CsY4NbTe4S8 in No. 146, T/K = 300 / ML-r2SCAN+rVV10 / off-diagonal contribution to lattice thermal conductivity in percent: 17
Rb2H2TiO4 in No. 2, T/K = 300 / ML-r2SCAN meta-GGA / off-diagonal contribution to lattice thermal conductivity in percent: 35
GeMoSe4 in No. 187, T/K = 300 / ML-r2SCAN+rVV10 / off-diagonal contribution to lattice thermal conductivity in percent: 0
La3O2(SeO3)2Cl in No. 155, T/K = 300 / ML-r2SCAN meta-GGA / off-diagonal contribution to lattice thermal conductivity in percent: 33
La4C3 in No. 220, T/K = 300 / ML-r2SCAN meta-GGA / off-diagonal contribution to lattice thermal conductivity in percent: 22
GaCr(BO3)2 in No. 148, T/K = 300 / ML-r2SCAN+U / off-diagonal contribution to lattice thermal conductivity in percent: 1
Li2GaBS4 in No. 82, T/K = 300 / ML-r2SCAN meta-GGA / off-diagonal contribution to lattice thermal conductivity in percent: 1
Y2InRuO6 in No. 14, T/K = 300 / ML-r2SCAN+U / off-diagonal contribution to lattice thermal conductivity in percent: 11